These calculated values have been blurred a little, so none is exact

compound	symmetry	case	method	remark	result
3C-SiC	-	C in place of one Si atom next to a H_i interstitial	approximate HSE06	-	binding energy (positive if they attract) (Fermi level at mid-gap) 1.5 eV
α-quartz SiO2	P3221	Si monovacancy with one Hf atom in place of a host Si atom as its nearest neighbour	approximate HSE06	Hf_Si–v_Si(-4) can rearrange into a lower defect; Hf_Si–v_Si(-4) has rearranged away from the named sites; Hf_Si–v_Si(-4) may not be converged; Hf_Si–v_Si can rearrange into a lower defect; v_Si(-4) may not be converged	binding energy (attraction positive) for Hf_Si(0) + v_Si(-4) → Hf_Si–v_Si(-4) 1.33 eV